Approximate values from a learned model for known or invented materials (not calculations):

Calculations on orthorhombic lithium chromium nitride LiCr2N3 [Cmcm, orthorhombic] with ML-DFT-r2SCAN yield a room-temperature resistivity of 60 μΩ-cm.
With ML-DFT-PBEsol, we obtain for hexagonal magnesium aluminum boride Mg4AlB10 [P6/mmm, hexagonal] a room-temperature resistivity of 6.5 μΩ-cm.
Calculations on tetragonal Mn3Nb14Si3Mo6C6 [P4/mcc, tetragonal] with ML-DFT-r2SCAN yield a room-temperature resistivity of 81 μΩ-cm.
Calculations on CoMnBi [F-43m] with ML-DFT-r2SCAN yield a room-temperature resistivity of 27.2 μΩ-cm.
Calculations on monoclinic intermetallic YCo2Al8 [P2, monoclinic] with ML-DFT-r2SCAN yield a room-temperature resistivity of 35.0 μΩ-cm.
With ML-DFT-r2SCAN, we obtain for YAu8Al4 [I4/mmm] a room-temperature resistivity of 22.9 μΩ-cm.
Calculations on orthorhombic titanium manganese boride TiMnB2 [Amm2, orthorhombic] with ML-DFT-PBEsol yield a room-temperature resistivity of 27.1 μΩ-cm.
Calculations on monoclinic intermetallic Pd3Au2Ga2 [C2/m, monoclinic] with ML-DFT-r2SCAN yield a room-temperature resistivity of 11.1 μΩ-cm.
With ML-DFT-r2SCAN, we obtain for Sc3SnB5 [R-3m] a room-temperature resistivity of 15.2 μΩ-cm.
With ML-DFT-r2SCAN, we obtain for hexagonal manganese iron germanide MnFeGe [P63/mmc, hexagonal] a room-temperature resistivity of 26.4 μΩ-cm.
Calculations on monoclinic manganese palladium sulfide Mn4PdS8 [C2/m, monoclinic] with ML-DFT-r2SCAN yield a room-temperature resistivity of 120 μΩ-cm.
Calculations on tetragonal intermetallic In9Sn2Bi [P4/mmm, tetragonal] with ML-DFT-r2SCAN yield a room-temperature resistivity of 21.9 μΩ-cm.